Estimated by a model fitted to DFT

1. tetragonal FePt(001)/orthorhombic Rh₂S₃(100) junction: ML-r²SCAN+rVV10 (remark: this method failed a lab check: work of separation) ideal work of separation (W_sep) 2.89 J m-2
2. CsCl-type NdZn(111)/cubic LaMg₂(100) junction: ML-r²SCAN+rVV10 ideal work of separation (W_sep) 2.09 J m-2